Machine-learning estimates, not calculations

When I4/mmm WSi2(101) on I41/amd YVO4(110) is calculated with estimated r²SCAN+rVV10 (remark: this method failed a lab check: work of separation), the work of separation (WoS) is 0.88 J/m2.
We ran estimated r²SCAN+rVV10 on Fm-3m Au(110) on Pnma NdScO3(100) (remark: this method failed a lab check: work of separation) and found that its work of separation (WoS) is 1.15 J/m2.
When P42/mnm Ti2N(110) on P4/nmm LaOF(101) is calculated with estimated r²SCAN+rVV10 (remark: this method failed a lab check: work of separation), the work of separation (WoS) is 1.67 J/m2.
We ran estimated r²SCAN+rVV10 on a Hf(0001) coating on BaO-ended BaSnO₃(001) (remark: this method failed a lab check: a work of adhesion's change between two substrates) and found that its interfacial cleavage energy is 1.38 J/m2.
When Cmcm HfTe5(010) on R-3m NaYS2(10-11) is calculated with estimated r²SCAN+rVV10 (remark: this method failed a lab check: work of separation), the work of separation (WoS) is 0.31 J/m2.
When Im3̄m V(100) on a P4/nmm CaHCl(001) substrate is calculated with estimated r²SCAN+rVV10 (remark: this method failed a lab check: work of separation), the work of separation (WoS) is 0.45 J/m2.
We ran estimated r²SCAN+rVV10 on F4̄3m GaAs(110) on a Pm3̄m KTaO₃(110) substrate and found that its work of separation (WoS) is 1.08 J/m2.
We ran estimated r²SCAN+rVV10 on P63/mmc AuSn(0001) on Im-3m Mo(110) and found that its work of separation (WoS) is 3.25 J/m2.
When I4/mmm ZrAl3(001) on P63/mmc TaS2(0001) is calculated with estimated r²SCAN+rVV10, the work of separation (WoS) is 1.62 J/m2.
When Pnma PtGe(001) on an I222 Ag₂BaSnSe₄(010) substrate is calculated with estimated r²SCAN+rVV10 (remark: this method failed a lab check: work of separation), the work of separation (WoS) is 0.75 J/m2.
We ran estimated r²SCAN+rVV10 on Pnnm CuSe₂(010) on an I222 Ag₂BaSnSe₄(001) substrate (remark: this method failed a lab check: work of separation) and found that its work of separation (WoS) is 0.29 J/m2.
We ran estimated r²SCAN+rVV10 on P6₃/mmc Os(101̄1) on a Pnma Nb₂C(100) substrate and found that its work of separation (WoS) is 5.06 J/m2.